* ZrRuSi–InGaAs₂ (001) interface: ML-r2SCAN with HSE06 band edges (remark: this method failed a lab check) Ec − EF at the interface -0.1 eV
* Hf2CPo [P63/mmc]: ML-r2SCAN compression modulus 138 GPa
* Bi₆O₁₂S₉Sr₈Ti₂ [No. 1], (1-10) face, from the bulk band edges: ML-r2SCAN ionization potential 4.7 eV
* SrZrO₃ (100) [Pm-3m]/MgSiAs₂ (110) [I-42d]: ML-r2SCAN+rVV10 (remark: this method failed a lab check) separation work 1.2 J/m^2
* ZnMnInS4 [Imma]: ML-r2SCAN ωp 1.6 eV
* SrHBr2 [C2/m]: ML-r2SCAN+rVV10 electron band mass 0.6 m0
* olivine Er₂S₄Zn, Zr-on-Er substitution (Zr_{Er}): an ML model of the study of a defect (r2SCAN, against HSE06's band edges) (remark: further charges may be stable) formation energy of the defect with the Fermi level at mid-gap, under growth conditions that favour it -0.1 eV
* O₆TeW [No. 164]: ML-PBEsol+U static εr 42
* amorphous Mg₀.₅₆Si₀.₄₄O₀.₉₈N₀.₃₁: ML-r2SCAN (remark: a learned potential made the glass) E_form -2.4 eV per atom
* Mn₆RuV [No. 123]: ML-r2SCAN compression modulus 105 GPa
* CrIr₂Ni [No. 139], (101) face: ML-RPBE E_ads(H) from RPBE -0.5 eV
* Zr3TiSn2 [Ibam]: ML-r2SCAN formation energy per atom -0.5 eV per atom
* Tl₃Mo/a-ZrO₂: ML-r2SCAN (remark: a learned potential made the glass) rigid work of separation 0.4 J/m^2
* AlSb/In₀.₃₇₅Ga₀.₆₂₅As₀.₈₁₂₅P₀.₁₈₇₅ heterostructure, (110) orientation, at the in-plane lattice constant of InP: ML-HSE06 + spin-orbit coupling (remark: this method failed a lab check) barrier height for holes going from the first layer to the second layer 0.5 eV
* KLuYSbO6 [C2]: ML-r2SCAN0 (remark: without LO-TO splitting) highest phonon wavenumber at q = 0 (without LO–TO splitting) 708 cm⁻¹
* amorphous H36B29C35 at 2.255 g/cm³: ML-r2SCAN+rVV10 (remark: a learned potential made the glass) E_form 0.3 eV per atom
* Y₂Si₂O₇ (111)/Ag (111) interface: ML-r2SCAN+rVV10 with HSE06 band edges Ec − EF at the interface 2.7 eV
* CdO₅Zn₄ [No. 119], Li-on-Cd substitution (Li_{Cd}): ML-DD-RSH-CAM (remark: further charges may be stable) (-/0) CTL above the VBM 1.1 eV
* InPb₆Pd₈ [No. 148], (40-41) face: ML-r2SCAN+rVV10 vacuum work function 4.3 eV
* amorphous SnO₂-HfO₂-Ga₂O₃ (31.1 mol% HfO₂ and 11.1 mol% Ga₂O₃, balance SnO₂): ML-r2SCAN+rVV10 (remark: a learned potential made the glass) E_form -2.3 eV per atom
* ZnCdSe (Zn fraction 0.375)/GaAsP (P fraction 0.1875) heterostructure, (001) orientation, at the in-plane lattice constant of GaAs: ML-HSE06 + spin-orbit coupling (remark: this method failed a lab check) barrier height for holes going from the first layer to the second layer -0.6 eV
* Zn3MgS4 [I-42m], (102) surface: ML-r2SCAN adsorption energy E_ads of O at the r2SCAN level 1.7 eV
* Cu₂NiS₂ [No. 113], (101) face: ML-r2SCAN E_surf 0.5 J/m^2
* O₄SiSn [No. 12], neutral O vacancy (V_{O}), oxygen-rich environment: ML-r2SCAN E_form 4.2 eV
* Pt (111)/PdSe₂ monolayer contact: ML-r2SCAN+rVV10 with HSE06 band edges (remark: this method failed a lab check) Ec − EF at the interface 1.0 eV
* CdO₈V₃ [No. 45]: ML-r2SCAN+U electron band mass 6 m0
* CoFe₃Ru₃V [No. 166]: ML-r2SCAN formation energy per atom -0.1 eV per atom
* amorphous Si₀.₇₁Mg₀.₂₁B₀.₀₈O₀.₉₃N₀.₅₅: ML-r2SCAN with HSE06's shift (remark: a learned potential made the glass; this method failed a lab check) predicted optical band gap Eg from the Tauc plot 5.3 eV
* C₃₂H₂₆F₁₀N₂O₄ [No. 2]: ML-r2SCAN+rVV10 hole effective mass mp* 12 m0
* Al₃Ge₂Sc₃Zn [No. 25]: ML-r2SCAN compression modulus 95 GPa
* ScOs on amorphous ZrO2: ML-r2SCAN (remark: a learned potential made the glass) rigid work of separation 4.3 J/m^2
* Pt–H-terminated diamond (100) interface: ML-r2SCAN with HSE06 band edges (remark: this method failed a lab check) Ec − EF at the interface 4.9 eV